Values estimated by a neural network for possibly hypothetical materials (not first-principles results).

Calculations on F_O in C₁₄H₂₀O₂ [P1̄] with ML-r2SCAN with HSE06 band edges (remark: further charges may be stable) yield a (1+/0) CTL above the VBM of 1.62 eV.
Calculations on K₈I₃Br₄Cl [P2₁] with ML-r2SCAN+rVV10 yield a hole mass of 4.1 m_e.
With ML-r2SCAN+rVV10, we obtain for the (001) surface plane of zinc cyanamide (ZnCN₂) [I4̄m2] an ionization potential of 5.80 eV.
Calculations on Ta in the Al matrix (T = 550 K) with ML-r2SCAN yield a Gibbs free energy of grain boundary segregation of -0.32 eV.
Calculations on PdSc deposited on amorphous ZrO₂ with ML-r2SCAN (remark: a learned potential made the glass) yield an unrelaxed work of separation of 3.52 J/m2.
Calculations on the (112̄0) surface plane of Y₂MgSiO₆ [R3̄] (from the bulk band edges) with ML-r2SCAN yield an ionization potential of 6.88 eV.
With ML-HSE06, we obtain for N_O in SrAl₂Sb₂O₇ [R32] (remark: further charges may be stable) a (0/1−) CTL above the VBM of 2.08 eV.
Calculations on the (100) surface plane of NbW₂Ge [Cmcm] with ML-PBEsol yield a surface formation energy of 2.68 J/m2.